We used a machine-learned model to estimate what the named method would give for every value below; these are not calculations or measurements. Some random noise has been added.

With the ML-r2SCAN functional, the relaxed separation work (lower of the values for leaving the impurity on the film or on the substrate) for the interface between Zn(0001) and CrB-type NbB(111) containing 6.1 atoms of B per square nanometre (remark: not checked against measurements) works out to 2.0 J/m2.
With exchange and correlation described by ML-r2SCAN, the interfacial work of separation for RuAl(110) on α-MoB-type WB(112) with 11.7 atoms/nm² of S between them (remark: not checked against measurements) is 1.1 J/m².
The relaxed interfacial work of separation obtained with ML-r2SCAN for β-YF3-type YF3(010) covered first with an amount of Mn equivalent to 0.70 ML and then with Rh(111) (remark: not checked against measurements) is about 0.8 J/m2.
Note that the ML-r2SCAN+rVV10 relaxed film-substrate work of separation for Rh(111) on LaPO4(010) (monazite structure) with 8.1e14 S atoms per square centimetre where the two meet (remark: this method failed a lab check: a work of adhesion's change between two substrates) is 0.5 J/m².
If you need the relaxed interfacial work of separation for the Cu(111)/Zr-ended ZrB2(0001) (aluminium diboride structure) junction incorporating 8.2e14 Mg atoms per square centimetre (remark: this method has passed no lab check, and failed one on pairs that react), ML-r2SCAN+rVV10 gives about 2.6 J/m2.
The ML-r2SCAN+rVV10 data give the relaxed work of separation (cost per unit area of detaching the film, with the impurity on the more favourable face) for Ru(0001) on Si3N4(10-10) (β-silicon nitride structure) with 5.7 atoms/nm² of H trapped beneath the film (remark: this method failed its lab check) as 1.76 J/m².
We consider SrMoO3(110) (cubic perovskite structure) coated with Pd(001), with an amount of P equivalent to 3/4 ML at the boundary (remark: this method has passed no lab check, and failed one on pairs that react), for which the ML-r2SCAN+rVV10 relaxed film-substrate work of separation is 1.64 J/m2.
What does ML-r2SCAN+rVV10 give for the impurity-modified work of separation of the interface between CuAu(101) and C54-type TiSi2(111) containing Mg at 7.4 atoms per nm² (remark: this method has passed no lab check, and failed one on pairs that react)? 2.2 J/m².
With the ML-r2SCAN+rVV10 functional, the work of separation (relaxed separated slabs minus the joined interface, per unit area, with the impurity on its preferred side) for a film of NiAl(110) on LaAlO3(10-10) (rhombohedral perovskite structure) with 1.3e15 atoms/cm² of Cl at the interface (remark: this method failed a lab check: a work of adhesion's change between two substrates) works out to 0.4 J/m².
The ML-r2SCAN result for the separation energy per unit area (after relaxation, impurity kept on the side that minimizes the energy) of Ru(0001) on HfO2(-111) (baddeleyite structure) with 9.2e14 Cl atoms per square centimetre trapped beneath the film (remark: not checked against measurements) is 0.1 J/m2.
Turning to the interface between Sb(0001) and Ni2Si(100) (Co2Si structure) containing H at a dose of 9.3e14 cm^-2 (remark: this method has passed no lab check, and failed one on pairs that react), the ML-r2SCAN+rVV10 work of separation after relaxation amounts to about 0.7 J/m².
At the ML-r2SCAN level, the relaxed work of adhesion for Sb(0001) on B-type pentoxide-type Ta2O5(100) with C at 4.7 atoms per nm² between them (remark: not checked against measurements) is 0.2 J/m2.
With exchange and correlation described by ML-r2SCAN, the separation energy per unit area (after relaxation, impurity kept on the side that minimizes the energy) for V(110)/bixbyite-type Y2O3(110) with H at an areal density of 8.8 nm^-2 between film and substrate (remark: not checked against measurements) is 1.04 J/m².
